These calculated values have been blurred a little, so none is exact

Q: What does approximate HSE06 give for magnesium at the aluminum position (Mg_Al) in rhombohedral lanthanum aluminium oxide?
A: The charge-state transition level (0/-) referenced to the VBM is 0.24 eV.

Task: estimate the approximate HSE06 result for the fluorine-aluminum pair (F_O–Al_Ga) in beta-gallium sesquioxide.
Answer: Eb for neutral defects (> 0 is attractive) -0.07 eV

Task: estimate the approximate HSE06 result for the zirconium-beryllium pair (Zr_Al–Be_Al) in aluminium nitride.
Answer: Eb for neutral defects (> 0 is attractive) 4.46 eV

Task: estimate the approximate r2SCAN result for vacancy-mediated magnesium diffusion on the aluminum sublattice in θ-aluminum(III) oxide (q=-4).
Answer: energy barrier for migration along [0 1 0] 2.69 eV

Q: What does approximate HSE06 give for the vacancy-strontium pair (v_La–Sr_La) in hexagonal lanthanum sesquioxide [P-3m1] (remark: the host may rearrange around Sr_La–v_La(0); the host may rearrange around Sr_La–v_La(-2))?
A: The charge-state transition level (0/2-) referenced to the VBM is 1.15 eV.

Task: estimate the approximate HSE06 result for Al on Si's site next to a vacancy of Si in 3C-SiC [F-43m] (remark: Al_Si–v_Si(+1) can rearrange into a lower defect; Al_Si–v_Si can rearrange into a lower defect; Al_Si(0) may not be converged; v_Si(+1) can rearrange into a lower defect; v_Si can rearrange into a lower defect).
Answer: Eb for (Al_Si-v_Si)[+] from Al_Si[0] + v_Si[+] (> 0 is attractive) 0.36 eV

Q: What does approximate HSE06 give for a gallium-on-arsenic antisite (Ga_As) in gallium monoarsenide?
A: The charge-state transition level (+/0) referenced to the VBM is -0.13 eV.

Q: What does approximate HSE06 give for C on O's site next to F on O's site in bixbyite In2O3 [Ia-3]?
A: The charge-state transition level (+/-) referenced to the VBM is 2.91 eV.

Q: What does approximate HSE06 give for In on Si's site next to Zn on Si's site in diamond cubic Si [Fd-3m]?
A: The Eb for (In_Si-Zn_Si)[-] from In_Si[-] + Zn_Si[0] (> 0 is attractive) is 1.18 eV.

Q: What does approximate HSE06 give for the hydrogen-carbon pair (Hᵢ–C_S) in tungstenite (tungsten(IV) sulfide) [P6₃/mmc]?
A: The Eb for Fermi level at the valence band maximum (> 0 is attractive) is 2.38 eV.

Q: What does approximate r2SCAN give for Oᵢ migration in germanium (q=0) (remark: At the highest saddle the closed shell isn't the lowest electronic state)?
A: The three-dimensional migration energy is 2.09 eV.

Q: What does approximate HSE06 give for the yttrium-tantalum pair (Y_Zr–Ta_Hf) in hafnium zirconate [Pc] (compositionally ordered alloy)?
A: The charge-state transition level (0/-) referenced to the VBM is 4.89 eV.

Q: What does approximate HSE06 give for Al on Si's site next to a vacancy of O in α-quartz SiO2 [P3221]?
A: The charge-state transition level (+/-) referenced to the VBM is 3.46 eV.

Q: What does approximate HSE06 give for Nb on Hf's site next to Si on Hf's site in monoclinic HfO2 [P21/c]?
A: The Eb for (Nb_Hf-Si_Hf)[2-] from Nb_Hf[-] + Si_Hf[-] (> 0 is attractive) is -0.08 eV.

Q: What does approximate HSE06 give for the vacancy-boron pair (v_Be–B_Be) in wurtzite beryllium monoxide [P6₃mc]?
A: The Eb for (B_Be-v_Be)[-] from B_Be[+] + v_Be[2-] (> 0 is attractive) is 1.45 eV.

Q: What does approximate HSE06 give for the yttrium-chlorine pair (Y_Zr–Cl_O) in baddeleyite (zirconium(IV) oxide) (remark: the host may rearrange around Cl_O(+3); the host may rearrange around Y_Zr(+1))?
A: The Eb for (Cl_O-Y_Zr)[4+] from Cl_O[3+] + Y_Zr[+] (> 0 is attractive) is 0.77 eV.